compound; method; remark; result
Ir3Sb on top of a-ZrO2; ML-r2SCAN; "a learned potential made the glass; this method failed a lab check"; effective work function 4.75 eV
tetragonal Sr4P2O(101) on top of monoclinic HfSe3(001); ML-r2SCAN+rVV10 with HSE06 band edges; -; barrier height for holes going from Sr4P2O to HfSe3 0.17 eV